Yes — the room-temperature ML-estimated static permittivity of Al₂PRhO₇ is 6.4. Yes — the room-temperature ML-estimated coefficient of thermal conductivity of MnAg9TeAs3S12 is 0.468 W/mK. Yes — the room-temperature ML-estimated longitudinal sound velocity v_L of ScNi₀.₉₃Co₀.₀₇Sb is 5.3 km s⁻¹. Yes — the room-temperature ML-estimated volume per atom of Ga4GeS7 is 22.0 Å³.